Machine-learning estimates, not calculations

ML-estimated HSE06 gives aluminum incorporated on the zinc sublattice paired with cadmium incorporated on the zinc sublattice in ZnTe (space group F-43m, #216) an E_b (Al_Zn[+] + Cd_Zn[0] ⇌ (Al_Zn–Cd_Zn)[+], > 0 is attractive) of 0.09 eV. ML-HSE06 gives aluminum incorporated on the carbon sublattice paired with vanadium incorporated on the silicon sublattice in 4H-SiC (space group P63mc, #186) (remark: shallow levels aren't counted) an E(2+/+) - E_VBM of 0.43 eV.